Neural-network predictions for known or invented materials (not simulated directly).

compound  system  theory  heat of solution from its element [eV]
body-centered cubic rhenium  dilute solid solution of arsenic  ML-r²SCAN  1.2